Q: What does ML-DFT (r2SCAN) give for the (1 3 1) surface plane of Pd13Ni2 (P-1)?
A: The r²SCAN ΔE_ads(H) is -0.60 eV.

Task: estimate the ML model of the study of adsorption in HSE06 (starting from r2SCAN+rVV10's structures) result for the (1 3 0) surface plane of TaPo2Te3 (Cmcm).
Answer: CO adsorption energy (HSE06) -0.46 eV